Crystal, Symmetry, System, Theory, Remark, Result
BTiSe₃, R3m, -, ML-r2SCAN+rVV10, -, estimated band gap 0.00 eV
ZnI₃, P4/mmm, -, ML-r2SCAN+rVV10, -, electron effective mass 0.60 m₀
Cu3MnCr4O12, Im-3, (301) surface, ML-r2SCAN meta-GGA, -, γ_surf 1.49 J m-2
"amorphous Ga–Ge–Te (16 at.% Ga, 10 at.% Ge and 74 at.% Te)", -, -, ML-r2SCAN with HSE06's shift, a learned potential made the glass; this method failed a lab check, estimated optical band gap (Tauc) 0.65 eV
NiMo₂O₇(111̄) surface, P2/c, -, ML-r2SCAN+U, -, γ_surf 0.46 J m-2
BiPdTe, P213, (201) surface, ML-RPBE, -, γ_surf 0.34 J m-2
palladium diphosphide (PdP₂), Pa3̄, -, ML-r2SCAN meta-GGA, -, mean linear CTE at room temperature 6.4 ppm/K
YPdCo₂, Cmcm, -, ML-r2SCAN meta-GGA, -, plasma energy ħω_p 3.21 eV
ZrZnPd2, P4/mmm, (111) surface, an ML model of the study of adsorption in HSE06 (starting from r2SCAN's structures), -, ΔE_H* (HSE06) -0.58 eV
"Fm-3m Al(100) on Fm-3m LiF(100), fit 2", -, -, ML-r2SCAN+rVV10, this method failed a lab check, W_sep 0.20 J m-2
HfS3, P21/m, N on S's site, ML-HSE06 hybrid DFT, further charges may be stable, (0/−1) acceptor level above the valence band 1.20 eV
TiHfZrN4, Cmc21, -, ML-r2SCAN meta-GGA, -, elastic shear modulus 139 GPa
Hf₆Ga₇Cu₂₃Ir, I4/mmm, -, ML-r2SCAN meta-GGA, -, incompressibility 156 GPa
LaSmYMgO₅Cl, P2₁/c, -, ML-r2SCAN meta-GGA, -, electron effective mass 1.69 m₀
ZrTl₄Sn₄Se₈O₂, P2₁/c, -, ML-r2SCAN+rVV10, -, electron effective mass 0.42 m₀
bilayer CrPbSe3, -, -, ML-r2SCAN+rVV10, this method failed a lab check, work of separation W_sep 0.369 J m-2